At the ML-r2SCAN level, Al2 Mg1 Pt3 [#123] shows a L* of 79.1.
According to ML-r2SCAN, Nb3 Ni4 O8 Zr1 [#166] has an Im ε_inter at ħω = 5 eV of 3.91.
At the ML-r2SCAN level, Hg1 K2 [#140] shows an Im ε_inter at ħω = 0.5 eV of 29.4.
At the ML-r2SCAN+U shifted to the HSE06 gap level, F1 O4 P1 Sr1 [#15] shows an optical anisotropy Δn (589 nm) of 0.175.